A machine-learned model estimated all of the following values to approximate the stated functional; they are not calculations or measurements. Some random noise has been added.

We consider the first-neighbour pair formed by the S adatom and Ni at a site normally held by Mo in monolayer MoSe2, for which the ML-estimated HSE06 pair dissociation energy (energy needed to split the neutral pair into isolated neutral defects) is 1.1 eV.
We consider Al on the In sublattice immediately neighbouring a vacancy left by a missing In atom in InP, for which the ML-estimated HSE06 pair dissociation energy (energy needed to split the neutral pair into isolated neutral defects) is 0.0 eV.
[ML-estimated HSE06] The pairwise binding energy for a single Na interstitial adjacent to H at an interstitial site in rhombohedral LaAlO3 (remark: all defects neutral) is 0.92 eV.
If ML-estimated HSE06 is used for a complex of interstitial Mo and C at a site normally held by O at nearest-neighbour separation in bixbyite Sc2O3, the resulting binding energy (separated minus paired, all defects neutral) is about 5.0 eV.
Applied to the first-neighbour pair formed by the Te_O substitutional defect and Mo at an interstitial site in rutile TiO2, ML-estimated HSE06 gives the defect binding energy (pair and separate parts all uncharged, positive means bound) as about -0.8 eV.
The ML-estimated HSE06 binding energy (drop in energy from two distant neutral defects to one neutral pair) for Hf at an interstitial site next to the B_i defect in 4H-SiC is about 1.4 eV.
The short answer is that the ML-estimated HSE06 pairwise binding energy for an adsorbed W atom and Ba on the Mo sublattice in adjacent positions in the monolayer MoS2 lattice (remark: all defects neutral) is 7.4 eV.
The ML-estimated HSE06 value of the pairing energy (isolated neutral defects minus neutral pair, positive if bound) for the nearest-neighbour configuration of Bi substituting for In and one Se atom in place of a host P atom in InP (F-43m) is 0.82 eV.
The association energy (energy released on pairing, with all species neutral) that ML-estimated HSE06 assigns to a pair of adjacent defects in rutile TiO2 comprising Si substituting for O and Sb on the O sublattice is about -1.3 eV.
With the ML-estimated HSE06 functional, the defect binding energy (pair and separate parts all uncharged, positive means bound) for a complex of the Fe interstitial and Sb substituting for N at nearest-neighbour separation in bulk hexagonal BN works out to 1.1 eV.
ML-estimated HSE06 predicts the pair binding strength (energy by which the neutral pair lies below its separate neutral constituents) for a single Co interstitial and Mn at an interstitial site on neighbouring sites in WSe2 (P63/mmc) to be 1.08 eV.
ML-estimated HSE06 predicts the defect-pair binding energy for bulk hexagonal BN containing the Ti interstitial and Ba at a site normally held by B as nearest neighbours (remark: all defects neutral) to be 6.7 eV.
When one N atom in place of a host O atom as a nearest neighbour of one Cu atom in place of a host Hf atom in HfSiO4 (I41/amd) is treated with ML-estimated HSE06, the binding energy (energy released when two neutral defects form a neutral pair) is about 1.2 eV.
Applied to a single Se atom replacing S adjacent to an interstitial N atom in bulk 2H-MoS2, ML-estimated HSE06 gives the pair binding strength (energy by which the neutral pair lies below its separate neutral constituents) as 0.2 eV.
Going by ML-estimated HSE06, the association energy (energy released on pairing, with all species neutral) for the nearest-neighbour configuration of one Al atom in an interstitial position and substitutional Ti on the W site in WSe2 (P63/mmc) should be about 1.7 eV.
